The numbers that follow are not calculations or measurements: all are machine-learned estimates of what the specified method would give. Some random noise has been added.

The entry for a complex of Al at a site normally held by Zn and Re occupying one Zn site at nearest-neighbour separation in zinc-blende ZnS records the surrogate HSE06 pair binding energy (energy of the isolated neutral defects minus that of the neutral pair) as 0.4 eV.
For the interfacial work of separation for the Pb(001)/rock salt-type TaN(110) interface after the addition of 10.1 atoms/nm² of N (remark: not checked against measurements), the surrogate r2SCAN value is about 0.0 J/m2.
Our surrogate HSE06 estimate of the pairing energy (isolated neutral defects minus neutral pair, positive if bound) for As substituting for C and the Pt_i defect side by side in C is 2.68 eV.
This section concerns rock salt-type TiN(110) covered first with 2.4 atoms/nm² of C and then with Ir(111) (remark: not checked against measurements), whose interfacial work of separation in surrogate r2SCAN is about 3.11 J/m².
Checked the surrogate HSE06 incremental binding energy (separate cluster and interstitial minus the combined complex, all neutral) for an extra Al atom between lattice sites added to the vacancy-centred NV cluster in Si (Fd-3m) and got 5.3 eV.
Density functional theory with surrogate HSE06 puts the complex binding energy (sum of the two neutral formation energies minus that of the neutral pair) for the nearest-neighbour configuration of Mg on the Si sublattice and an extra N atom between lattice sites in SiGe (F-43m) at 1.24 eV.
The surrogate r2SCAN value of the dopant segregation energy for the Sn_Si substitutional defect at the interface that Si(001) forms with La (fcc) (remark: an idealized interface) is -0.2 eV.
What does surrogate r2SCAN+rVV10 give for the relaxed work of separation (cost per unit area of detaching the film, with the impurity on the more favourable face) of Au(111) on BaO-ended BaZrO3(001) (cubic perovskite structure) with 0.79 ML of F between them (remark: this method failed a lab check: a work of adhesion's change between two substrates)? about 0.6 J/m².
Surrogate r2SCAN puts the relaxed separation energy per unit area for CuAu(101) on FeB-type TiSi(210) with 4.8 atoms/nm² of N trapped beneath the film (remark: not checked against measurements) at about 1.4 J/m2.
Q: What is the surrogate HSE06 neutral-pair binding energy (positive when the pair is more stable than its separate neutral parts) for a vacancy left by a missing Te atom next to Li substituting for Cd in zinc-blende CdTe? A: about 1.5 eV.
Surrogate r2SCAN predicts the impurity-modified work of separation for Be(0001) deposited over 2.5e14 atoms/cm² of N on aluminium diboride-type YB2(10-11) (remark: not checked against measurements) to be 2.2 J/m².
